Machine-learning estimates, not calculations

ML-estimated r2SCAN+rVV10 run on cubic HfRu(100) covered by cubic CoSi2(110) finished: separation work = 4.5 J/m2
ML-estimated r2SCAN+rVV10 run on P-4m2 AlGaAs2(100) [zincblende (110)] on F-43m CdS(110) finished: separation work = 1.6 J/m2
ML-estimated r2SCAN+rVV10 run on cubic Tl2PtCl6(100) covered by tetragonal Mo5Si3(100) (remark: this method failed a lab check: work of separation) finished: separation work = 1.4 J/m2
ML-estimated r2SCAN+rVV10 run on tetragonal Ta2Si(101) covered by TiSi2(010) [Cmcm] finished: separation work = 4 J/m2
ML-estimated r2SCAN+rVV10 run on hexagonal Nb2GaC(0001) covered by MAX-phase Ti2GaN(0001) finished: separation work = 5.4 J/m2
ML-estimated r2SCAN+rVV10 run on hexagonal TaSi2(0001) covered by rhombohedral Ti5Al2C3(0001) finished: separation work = 4.7 J/m2
ML-estimated r2SCAN+rVV10 run on cubic LiBr(110) covered by hexagonal Mg(0001) (remark: this method failed a lab check: work of separation) finished: separation work = 0.2 J/m2
ML-estimated r2SCAN+rVV10 run on trigonal PtS2(0001) covered by tetragonal FePt(101) (remark: this method failed a lab check: work of separation) finished: separation work = 1.5 J/m2
ML-estimated r2SCAN+rVV10 run on P63mc GaN(10-10) on R-3m B6As(0001) finished: separation work = 3.7 J/m2
ML-estimated r2SCAN+rVV10 run on P-4m2 InGaSb2(001) [zincblende (100)] on F-43m AlSb(110) finished: separation work = 0.8 J/m2
ML-estimated r2SCAN+rVV10 run on tetragonal MoSi2(101) covered by rhombohedral Ti5Al2C3(0001) finished: separation work = 4.2 J/m2
ML-estimated r2SCAN+rVV10 run on orthorhombic Ag5SbS4(110) covered by rhombohedral Ge4As2Te7(0001) finished: separation work = 0.3 J/m2